C24Cs18Ga6O2 (P-1)
functional: ML-r²SCAN+rVV10
me*: 1.39 mₑ

strontium magnesium chloride SrMg3Cl8 (P3_112, #151)
functional: ML-r²SCAN and r²SCAN+rVV10
ε∞: 2.76

amorphous As7Te61Se32
functional: ML-r²SCAN+rVV10
remark: a learned potential made the glass
Young modulus: 17.5 GPa

CsRb7Sn16I5Cl35 (I4/mcm), (102) surface
functional: ML-r²SCAN+rVV10
surface energy γ: 0.22 J/m^2

anosovite-type Ta3N5, H_i center
functional: ML-r²SCAN with HSE06 band edges
remark: further charges may be stable
(+/0) charge transition level above the VBM: 2.28 eV

Al6SnGe (P4/mmm)
functional: ML-r²SCAN
electrical resistivity at 300 K: 6.1 μΩ cm

As2Sr2Te (C2/m, #12), Sr_As center, at the allowed chemical potentials that minimize its formation energy
functional: ML-r²SCAN+rVV10 with HSE06 band edges
remark: further charges may be stable
energy of defect formation with the Fermi level at the gap centre: 2.58 eV

manganese aluminum arsenide MnAl7As2 (R3m, #160)
functional: ML-r²SCAN, quasi-harmonic to first order
αV/3 at room temperature (r2SCAN): 14.0 ppm/°C

GdCd3(CN2)2F5 (Cm, #8)
functional: ML-r²SCAN
r2SCAN high-frequency relative permittivity: 3.37

a-HfSiO4 with a Mn3Pt metal gate, interfacial oxygen 2 nm⁻²
functional: ML-r²SCAN
remark: a learned potential made the glass; this method failed a lab check
effective work function (EWF): 4.81 eV

NdHClF (R-3m, #166)
functional: ML-HSE06
formation enthalpy: -2.56 eV/atom

VTe2/1L BiOBr contact
functional: ML-r²SCAN+rVV10
rigid work of separation: 0.23 J/m^2

Cu2ZnSiTe2S2 (C2, #5), P_Si center
functional: ML-HSE06
remark: further charges may be stable
(0/-) charge transition level above the VBM: 1.10 eV

francium bismuth sulfide FrBi5S8 (C2, #5)
functional: ML-r²SCAN
formation enthalpy: -0.54 eV/atom

Sc24Al32In7Ga (P2/m)
functional: ML-r²SCAN
formation enthalpy: -0.48 eV/atom

amorphous SiO2–HfO2 dielectric stack whose aluminum oxide interlayer contains 10.9×10¹⁴ cations per square centimetre
functional: ML-r²SCAN
remark: a learned potential made the glass; this method failed a lab check; the HfO2 is largely crystalline
gate threshold voltage shift: 0.200 V

a-HfO2 with a crystalline WCrN2 metal gate
functional: ML-r²SCAN
remark: a learned potential made the glass; this method failed a lab check
effective work function (EWF): 4.13 eV

holmium nickel phosphide Ho2Ni12P7 (P-6, #174)
functional: ML-r²SCAN+rVV10
G: 80 GPa

La2AlSbO7 (Cm, #8)
functional: ML-r²SCAN
ε∞: 3.96

platinum sulfide Pt2S5 (P2_1/m, #11)
functional: ML-r²SCAN
predicted E_gap: 0.24 eV

ScAlTeO6 (P312, #149)
functional: ML-r²SCAN, quasi-harmonic to first order
αV/3 at room temperature (r2SCAN): 5.3 ppm/°C

yttrium thorium selenide Y7ThSe8 (P2_1, #4)
functional: ML-r²SCAN
electrical resistivity at 300 K: 63 μΩ cm

Ag2MgSiTe4 (P2_1, #4)
functional: ML-GW (G₀W₀@HSE06)
predicted E_gap: 2.18 eV

melt-quenched amorphous Ta91H9 (2.362 g/cm3)
functional: ML-r²SCAN+rVV10
remark: a learned potential made the glass
energy of formation: 0.31 eV/atom